ML estimates for possibly hypothetical materials:

At the ML-r2SCAN meta-GGA level, cubic Hf2N4Ti (Fd-3m) shows a Young's modulus (Y) of 306 GPa.
According to ML-r2SCAN meta-GGA, Ta2TeO7 (P-1) has an optical refractive index of 2.22.
At the ML-r2SCAN meta-GGA level, trigonal Mn2O6Ti (P-31m) shows an energy difference from the first conduction band to the next with the same spin of 0.01 eV.
At the ML-r2SCAN+rVV10 level, Al4AsP2N (Cmcm) shows a hole DOS mass m_dh of 1.36 m₀.